Estimates for ideal, clean interfaces

[ML-estimated r2SCAN+rVV10] Tl(0001) on NiSi2(110) (fluorite structure) (remark: this method has passed no lab check, and failed one on pairs that react): work of separation = 1.22 J m⁻²
[ML-estimated r2SCAN+rVV10] P-3m1 SiTe2(10-10) on Cmcm TaB(111): work of separation = 2.35 J m⁻²
[ML-estimated r2SCAN+rVV10] Immm K2PtS2(011) on R-3m KYS2(0001): work of separation = 0.51 J m⁻²
[ML-estimated r2SCAN+rVV10] TbMg (100) [Pm-3m] covered by LaPb3 (100) [Pm-3m]: work of separation = 2.1 J m⁻²